# Output of a DFT surrogate for possibly hypothetical materials (not first-principles results)

1. PtBr$_{4}$ (2L): ML-r²SCAN+rVV10 (remark: this method failed a lab check) work of separation 0.235 J/m²